## triclinic La3GaO6 (lanthanum gallium oxide) (space group P1)
ML-DD-r2SCANH with spin-orbit coupling results
offset of the lowest direct gap above the band gap computed with DD-r²SCANH: 0.104 eV